# Neural-network predictions for real and hypothetical materials (not calculations)

Na2GaAl [F-43m] | ML-r2SCAN meta-GGA | bulk modulus 37 GPa
Bi (0001)–AlF3 (01−12) (rhombohedral trifluoride structure) interface | ML-r²SCAN+rVV10 with HSE06 band edges | electron barrier 1.7 eV
(Ba,In)O_x-inserted amorphous SiO2/HfO2 (inserted cations: 50% Ba, 50% In) | ML-r2SCAN meta-GGA (remark: a learned potential made the glass; this method failed a lab check; the HfO2 is largely crystalline) | threshold shift -0.91 V
Tl3AsO4 [Imm2], (101) surface | ML-r²SCAN+rVV10 | surface energy 0.3 J/m2
SrEuLuO4 [#107] | ML-r2SCAN meta-GGA | hole mass 2.7 m_e
VRh/ZnTe (001) Schottky contact | ML-r2SCAN meta-GGA | interface energy 0.9 J/m²
La4Y3Au [#25] | ML-r2SCAN meta-GGA | plasma frequency 2.2 eV
Zr4Zn2N [#227] | ML-HSE06 hybrid DFT | predicted band gap 0.0 eV
Ge [#141], Mn at infinite dilution | ML-r2SCAN meta-GGA | heat of solution from its element 0.5 eV
melt-quenched amorphous W/In-doped ZnO (16 cation % W and 2 cation % In) | ML-r²SCAN+rVV10 (remark: a learned potential made the glass) | density 6.1 g/cm³
GaHfTe(001) surface [#129] | an ML model of the study of adsorption in HSE06+D4 (starting from r²SCAN's structures) | adsorption energy of Cl by HSE06+D4 -0.3 eV
CuAl/diamond (100) Schottky contact | ML-r²SCAN with HSE06 band edges (remark: this method failed a lab check) | electron barrier 4.6 eV
ordered AuYSe1.5S0.5 [#5] | ML-r2SCAN meta-GGA | mean electron effective mass 0.5 m_e
Cu3OCl [#67] | ML-r2SCAN meta-GGA | shear modulus 8 GPa
CoNiRhPt [I-4m2] | ML-r2SCAN meta-GGA | bulk modulus 229 GPa
melt-quenched amorphous Nb/Hf-doped SrO (10 cation % Nb and 8 cation % Hf) | ML-r²SCAN+rVV10 (remark: a learned potential made the glass) | formation energy -3.1 eV/atom
melt-quenched amorphous germanium-tellurium-sulfur (39 at.% Ge, 13 at.% Te and 48 at.% S) | ML-r²SCAN+D3 (remark: a learned potential made the glass) | formation energy -0.2 eV/atom
Sr2MgCu3Sb4 [#115] | ML-r2SCAN meta-GGA | bulk modulus 60 GPa
Mg4SiN4 [#63] | ML-r²SCAN, averaged at 300 K, over all directions | mean hole mass 1.8 mₑ
ordered KLiSe0.5S0.5 [#99] | ML-r²SCAN and r²SCAN+rVV10 | electronic permittivity 3.6
AlAs (110)/cubic HfO2 (110) junction, lattice match 2 | ML-r²SCAN+rVV10 with HSE06 band edges | valence offset (film less substrate) 3.4 eV
Hf3Zr3TaN8 [#166] | ML-r2SCAN meta-GGA | formation energy -1.8 eV/atom
Nb3Al2C (100)/PbBr2 (100) junction | ML-r²SCAN+rVV10 (remark: this method failed a lab check) | work of separation 1.3 J/m²
CuPd (110)–BaO-terminated BaTiO3 (001) (cubic perovskite structure) interface | ML-r²SCAN+rVV10 with HSE06 band edges | electron barrier 2.0 eV